Nb$_{Zr}$ in ordered Hf$_{0.75}$Zr$_{0.25}$O$_2$ in P$\bar{1}$ was studied in ML-DD-RSH-CAM (remark: further charges may be stable), where its E(0/-) - E$_{VBM}$ equals 4.94 eV.